Surrogate-model predictions for materials that may not exist (not first-principles results).

We ran ML-r2SCAN+rVV10 with HSE06 band edges on Mg at the In position in copper indium ditelluride in I4̄2d (remark: further charges may be stable) and found that its transition level above valence band (0/-1) is 0.03 eV.